Surrogate-model predictions for known or invented materials (not first-principles results):

| Crystal | Space group | Case | Method | Remark | Result |
|---|---|---|---|---|---|
| K₂BaHf₂Be₂O₁₈ | I4/mmm | - | ML-r2SCAN | - | bulk modulus 67 GPa |
| Sb₂O₂(SO₄) | P2₁2₁2 | (021) face, from the bulk band edges | ML-HSE06 | - | ionization potential 7.42 eV |
| YPt₂/CdS(101̄0) interface | - | - | ML-r2SCAN | - | interface energy -0.20 J/m² |
| Co₆NiPt₅ | Pmmm | - | ML-r2SCAN | - | bulk modulus 225 GPa |
| CaYNi₂ | R3m | - | ML-r2SCAN+rVV10 | - | shear modulus 18.3 GPa |
| KDySiO₄ | Pnma | - | ML-HSE06 | 4f levels left out | predicted band gap 6.20 eV |
| CaPt₂Al₂ | P2₁/c | - | ML-r2SCAN | - | plasma frequency 3.37 eV |
| TiMn2Pt9 | P4/mmm | - | ML-r2SCAN | - | mean linear thermal expansion at 300 K 9.4 ppm/K |
| Ru5CuGa6 | Immm | - | ML-r2SCAN | - | predicted band gap 0.00 eV |
| glassy Si₀.₈La₀.₂OxNy (N/(N+O) = 0.35) | - | - | an ML model of a learned potential | - | density 3.53 g/cm³ |
| Ca₂CoIrO₆ | P1̄ | - | ML-r2SCAN+U | without LO-TO splitting | top optical phonon 730 cm⁻¹ |
| LaS(100) on a TiSi₂(111) (Fddd) substrate | - | - | ML-r2SCAN+rVV10 | this method failed a lab check | work of separation 1.45 J/m² |
| amorphous Zn67Sn19Te14 oxide | - | - | ML-r2SCAN+rVV10 | a learned potential made the glass | Young's modulus 92 GPa |
| SrScCu₂ | P4/mmm | - | ML-r2SCAN | - | predicted band gap 0.00 eV |
| amorphous La2O3–Al2O3–TiO2 (46 mol% La2O3, 31 mol% Al2O3, 23 mol% TiO2) | - | - | ML-r2SCAN+rVV10 | a learned potential made the glass | Young's modulus 92 GPa |
| Ca₂MnSnO₆ | P4/mmm | - | ML-r2SCAN+U | - | mean electron mass 0.46 electron masses |
| Cu₄Sn₃RuO₁₀ | P4/mmm | - | ML-r2SCAN+U | without LO-TO splitting | top optical phonon 738 cm⁻¹ |
| Ba₂MgWO₆ | Fm3̄m | La at the Ba position (La_Ba) | ML-HSE06 | further charges may be stable | transition level above valence band (+1/0) 3.78 eV |
| NaLiThIn₂S₅ | C222₁ | - | ML-r2SCAN | - | mean electron mass 0.79 electron masses |
| RbCuIn₆ | P4̄n2 | (110) face | ML-r2SCAN | - | surface energy 0.51 J/m² |
| Mg₄PdAg₃ | P4/mmm | - | ML-r2SCAN | - | energy of formation -0.33 eV per atom |
| glassy Hf₀.₈Sr₀.₂O₁.₈ | - | - | ML-r2SCAN with HSE06's shift | a learned potential made the glass; this method failed a lab check | predicted Tauc gap 5.55 eV |
| Zr₂VS₄ | P6₃/mmc | - | ML-r2SCAN+rVV10 | - | predicted band gap 0.00 eV |
| glassy Sr₀.₄₉La₀.₂₃Al₀.₁₆Nb₀.₁₂O₁.₃₇₅ | - | - | ML-r2SCAN with HSE06's shift | a learned potential made the glass; this method failed a lab check | predicted Tauc gap 4.64 eV |